Estimated by a model fitted to DFT

VB (111) [Cmcm]/Fe3C (010) [Pnma] / ML-predicted r2SCAN+rVV10 / interfacial work of separation 5.4 J m-2
HfB2 (0001) [P6/mmm]/PrCd (111) [Pm-3m] / ML-predicted r2SCAN+rVV10 / interfacial work of separation 3.8 J m-2
Pb(111) on TaN(10−11) (ε-TaN structure) / ML-predicted r2SCAN+rVV10 (remark: this method has passed no lab check, and failed one on pairs that react) / interfacial work of separation 1.5 J m-2
I4/mmm TiAl3(001) on P21/c Pd7Se2(10-1) / ML-predicted r2SCAN+rVV10 / interfacial work of separation 4.1 J m-2
Pnnm Pd2B(110) on P63/mmc Ti2GaN(0001) / ML-predicted r2SCAN+rVV10 / interfacial work of separation 4.1 J m-2
Fm-3m Au(100) on I4/mmm TiAl3(101) / ML-predicted r2SCAN+rVV10 / interfacial work of separation 3.3 J m-2
Mg (0001) [P6_3/mmc]/In (110) [I4/mmm] / ML-predicted r2SCAN+rVV10 / interfacial work of separation 1.1 J m-2
P63/mmc Cr2AlC(0001) on R-3m B(10-11) / ML-predicted r2SCAN+rVV10 (remark: this method failed a lab check: work of separation) / interfacial work of separation 4.9 J m-2
I4/mmm Bi2O2Se(103) on P21/m Bi2In4S9(100) / ML-predicted r2SCAN+rVV10 / interfacial work of separation 0.5 J m-2
Pnma NiSi(111) on Fm-3m Ag(111) / ML-predicted r2SCAN+rVV10 / interfacial work of separation 2.2 J m-2
P63/mmc Dy(0001) on P6/mmm YB2(10-11) / ML-predicted r2SCAN+rVV10 / interfacial work of separation 2.6 J m-2
CaAl4O7 (100) [C2/c]/In6S7 (001) [P2_1/m] / ML-predicted r2SCAN+rVV10 / interfacial work of separation 0.6 J m-2
Ti (0001) [P6_3/mmc]/Mo3Ge (100) [Pm-3n] / ML-predicted r2SCAN+rVV10 / interfacial work of separation 5.1 J m-2
Ru (0001) on a Mo-ended Mo2B (001) substrate / ML-predicted r2SCAN+rVV10 (remark: this method has passed no lab check, and failed one on pairs that react) / interfacial work of separation 5.7 J m-2
InTe (100) [Fm-3m]/ZrRu (100) [Pm-3m] / ML-predicted r2SCAN+rVV10 / interfacial work of separation 2.8 J m-2
Fm-3m NbN(100) on R-3 Y6WO12(01-12) / ML-predicted r2SCAN+rVV10 (remark: this method failed a lab check: work of separation) / interfacial work of separation 1.7 J m-2
LaOS (201) [Cmce]/ZrO2 (111) [Fm-3m] / ML-predicted r2SCAN+rVV10 / interfacial work of separation 1.1 J m-2
VIr3 (110) [Pm-3m]/NiTe2 (0001) [P-3m1] / ML-predicted r2SCAN+rVV10 / interfacial work of separation 2.6 J m-2
Pm-3m YPt3(100) on Pn-3m SiC2N4(100) / ML-predicted r2SCAN+rVV10 (remark: this method failed a lab check: work of separation) / interfacial work of separation 1.8 J m-2
HfGe2 (021) [Cmcm]/In6S7 (100) [P2_1/m] / ML-predicted r2SCAN+rVV10 (remark: this method failed a lab check: work of separation) / interfacial work of separation 1.4 J m-2
SrTl (100) [Pm-3m]/LaOBr (001) [P4/nmm] / ML-predicted r2SCAN+rVV10 (remark: this method failed a lab check: work of separation) / interfacial work of separation 0.6 J m-2
Zr5Al3C (10-10) [P6_3/mcm]/PtSe2 (0001) [P-3m1] / ML-predicted r2SCAN+rVV10 / interfacial work of separation 1.5 J m-2
P63/mmc Pt2Si3(10-10) on Cmcm HfSi2(010) / ML-predicted r2SCAN+rVV10 / interfacial work of separation 3.1 J m-2
CuPd (110) on a MoO3 (100) substrate / ML-predicted r2SCAN+rVV10 (remark: this method failed a lab check: a work of adhesion's change between two substrates) / interfacial work of separation 0.9 J m-2